crystal; space group; case; functional; remark; result
BaPbS4; C2, no. 5; V_S; ML-DD-RSH-CAM; further charges may be stable; acceptor ionization energy (0/1−) 1.95 eV
Cs2KLuBi2; Ibam, no. 72; -; ML-r2SCAN+rVV10; -; formation energy -0.72 eV/atom